Machine-learning estimates, not calculations

crystal	symmetry	system	functional	remark	result
cubic Y2O3	Ia-3	Al on Y's site next to interstitial Co	ML-HSE06	-	binding energy (positive if they attract) (Al_Y(0) + Co_i(+1) → Al_Y–Co_i(+1)) 0.64 eV
InP	F-43m	vacancy-mediated C diffusion, zinc-blende, on P's site, paired with a vacancy of P, charge 0	ML-estimated HSE06	-	migration energy 2.31 eV
sapphire (Al2O3)	-	nearest-neighbor pair of an O atom at an interstitial site and substitutional Zn on the Al sublattice	surrogate HSE06	-	neutral-state association energy 1.16 eV
zinc-blende GaAs	F-43m	H at an interstitial site paired with one P atom in place of a host Ga atom at nearest-neighbour distance	surrogate HSE06	shallow levels aren't counted	transition level above valence band (+1/-1) 1.26 eV
diamond (C)	-	Pt atom occupying a C site next to Sn substituting for C	ML-predicted HSE06	-	binding energy for Pt_C(+2) + Sn_C(0) → Pt_C–Sn_C(+2) 1.28 eV
β-Ga2O3	C2/m	nearest-neighbor pair of an extra, interstitial Cu atom and interstitial Cu	ML-estimated HSE06	shallow levels aren't counted	transition level above valence band (+2/0) 3.58 eV
cubic BN	-	Co interstitial beside Cl in place of one N atom	ML-estimated HSE06	shallow levels aren't counted	energy of the 0/-1 transition above the valence band top 5.5 eV
hexagonal La2O3	P-3m1	single Fe interstitial paired with one O atom in an interstitial position at nearest-neighbour distance	ML-HSE06	-	stabilization energy of the pair in Fe_i(+1) + O_i(0) → Fe_i–O_i(+1) 0.91 eV